Machine-learning estimates, not calculations

monoclinic ZrO2 (space group P21/c), Cl on O's site next to P on O's site
functional: ML-HSE06
remark: shallow levels aren't counted
(2+/0) level relative to the valence band maximum: 2.5 eV